Surrogate-model predictions

surrogate HSE06 predicts that S substituting for O directly beside substitutional Nb on the Zr site in monoclinic ZrO2 has a complex binding energy for total charge +1 of 0.21 eV.
surrogate HSE06 gives P at a site normally held by Hf and an interstitial H atom side by side in Hf0.5Zr0.5O2 in hafnia's polar orthorhombic form, with Hf and Zr in alternate (001) planes a stabilization energy of the pair in P_Hf(+1) + H_i(-1) → P_Hf–H_i(0) of 1.78 eV.
ML-HSE06 predicts that Be substituting for Ti with Ag at a site normally held by Ti as its nearest neighbour in anatase TiO2 [I41/amd] has a binding energy of the complex formed via Ag_Ti(-3) + Be_Ti(-2) → Ag_Ti–Be_Ti(-5) of -0.24 eV.
surrogate HSE06 predicts that As at a site normally held by Al as a nearest neighbour of Y occupying one Al site in alpha-Al2O3 has a pair binding energy at total charge -3 of 0.74 eV.
ML-predicted HSE06 predicts that the Be_i defect and the Li interstitial side by side in wurtzite ZnO has a binding energy (positive if they attract) (Be_i(+2) + Li_i(+1) → Be_i–Li_i(+3)) of -0.85 eV.
ML-HSE06 predicts that a Ca atom occupying a Zn site next to a Li atom at an interstitial site in zinc-blende ZnS has a complex binding energy, Ca_Zn(0) + Li_i(+1) → Ca_Zn–Li_i(+1) of 0.18 eV.
ML-HSE06 gives Li on Y's site next to N on O's site in cubic Y2O3 [Ia-3] a charge-conserving binding energy for Li_Y(-2) + N_O(-1) → Li_Y–N_O(-3) of -0.71 eV.
ML-estimated HSE06 predicts that Sc substituting for In paired with a W atom occupying a Ga site in CuAu-I ordered InGaAs2 [P-4m2] (an ordered alloy) has a binding energy of the pair in charge state +2 of -0.02 eV.
ML-HSE06 predicts that the Cu_i-Cu_i pair in monoclinic HfO2 [P21/c] has a complex binding energy for total charge +3 of -0.09 eV.
estimated HSE06 predicts that a complex of the Lu_Ce substitutional defect and a single N interstitial at nearest-neighbour separation in ceria (CeO2) [Fm-3m] has a charge-neutral pair binding energy of 2.15 eV.
ML-HSE06 gives a Zn vacancy neighboring a vanadium interstitial in monoclinic InGaZnO4 [P2/m, monoclinic] (an ordered alloy) a binding energy (positive if they attract) (Fermi level at the valence band's top) of 1.27 eV.
estimated HSE06 predicts that bromine substituting for arsenic paired with an oxygen interstitial in ZB GaAs has a binding energy (positive if they attract) (between neutral defects) of 0.34 eV.
ML-estimated HSE06 gives a complex of the vanadium interstitial and a Sb atom occupying a C lattice site in 3C-carborundum a pair binding energy (positive if bound) for (Sb_C–vanadium_i)^{+3} formed from Sb_C^{+1} + vanadium_i^{+2} of -0.63 eV.
estimated HSE06 gives the nearest-neighbour configuration of Sn on the Cu sublattice and La substituting for Cu in cuprite Cu2O a complex binding energy with E_F at the valence band's top of -0.84 eV.
surrogate HSE06 gives Mg on B's site next to Mg on B's site in zinc-blende BAs a binding energy (attraction positive) for Mg_B(-1) + Mg_B(-1) → Mg_B–Mg_B(-2) of -0.53 eV.
ML-predicted HSE06 predicts that the Sr_W substitutional defect in the first coordination shell of interstitial H in bulk 2H-WS2 has an energy gain upon Sr_W(-2) + H_i(+1) → Sr_W–H_i(-1) of 1.64 eV.